Machine-learning estimates, not calculations

crystal & symmetry & case & functional & remark & (3−/4−) defect level above the top of the valence band [eV] \\
\hline
monoclinic HfO2 & P21/c & Al–Ni complex (Al_Hf–Ni_Hf) & ML-predicted HSE06 & shallow levels aren't counted & 5.3 \\